Learned estimates of DFT results for possibly hypothetical materials (not calculations)

With ML-PBE0, we obtain for ZrMnF6 (space group #13) (remark: without LO-TO splitting) a top zone-centre optical mode of 616 cm⁻¹. Calculations on Ti2Mn5SiCd2 (space group #127) with ML-DFT (r2SCAN) yield an enthalpy of formation of -0.10 eV atom⁻¹.